(100) CaSbSi$_{2}$ surface in P2$_{1}$/m, monoclinic
functional: ML-RPBE
RPBE ΔE$_{ads}$(*H): -0.06 eV

Hf3N2 in Immm, (110) surface
functional: an ML model of the study of adsorption in HSE06 (starting from r²SCAN's structures)
HSE06-calculated oxygen adsorption energy ΔE_O: -3.01 eV

(010) TiCr$_{5}$C$_{5}$ surface in C2/m, monoclinic
functional: an ML model of the study of adsorption in HSE06+D4 (starting from r²SCAN's structures)
energy of adsorption of oxygen from D4-corrected HSE06: -0.62 eV

(110) NiRuGaAl surface in F-43m, cubic
functional: ML-RPBE
RPBE ΔE$_{ads}$(*N): 0.14 eV

(0001) LiPd$_{6}$Mg surface in P6$_{3}$/mmc, hexagonal
functional: an ML model of the study of adsorption in HSE06+D4 (starting from r²SCAN's structures)
HSE06-D4 adsorption energy of NH$_{3}$: -1.07 eV

HfNb4Li4 in I4/mmm, (110) surface
functional: ML-RPBE
RPBE ΔE$_{ads}$(*H): -0.77 eV

Sr2BiCdO6 in P21/c, (11-2) surface
functional: ML-RPBE
RPBE ΔE$_{ads}$(*H): -2.29 eV

(201) SiNiGa$_{4}$ surface in Cmcm, orthorhombic
functional: ML-RPBE
RPBE ΔE$_{ads}$(*H): -0.02 eV

MgNb2 in I4/mmm, (001) surface
functional: ML-BEEF-vdW, on RPBE's structures
H adsorption energy (BEEF-vdW): -0.26 eV

(11-23) Lu$_{3}$Au$_{3}$Sb$_{4}$ surface in R3m, rhombohedral
functional: ML-RPBE
RPBE ΔE$_{ads}$(*H): -0.06 eV

(111) ZrCoPt$_{2}$ surface in P4/mmm, tetragonal
functional: ML-RPBE
RPBE ΔE$_{ads}$(*H): -0.54 eV

(102) SrY$_{7}$B$_{7}$C$_{3}$ surface in Pc, monoclinic
functional: an ML model of the study of adsorption in HSE06+D4 (starting from r²SCAN's structures)
energy of adsorption of oxygen from D4-corrected HSE06: -3.26 eV

(40-1) Mn$_{3}$RuGaSb$_{5}$ surface in Cm, monoclinic
functional: an ML model of the study of adsorption in HSE06+D4 (starting from r²SCAN's structures)
energy of adsorption of hydrogen from D4-corrected HSE06: -0.36 eV

(10-10) Gd$_{5}$Ru$_{19}$P$_{12}$ surface in P-62m, hexagonal
functional: ML-RPBE
RPBE ΔE$_{ads}$(*O): -1.03 eV

(211) Sr$_{2}$LaZn$_{2}$ surface in P4/mbm, tetragonal
functional: ML-RPBE
CH$_{3}$ adsorption energy (RPBE): 0.34 eV

ZrPd6Zn5 in Cmmm, (311) surface
functional: ML-BEEF-vdW, on RPBE's structures
adsorption energy ΔE$_{ads}$ of HCOO calculated with the BEEF-vdW functional: -2.16 eV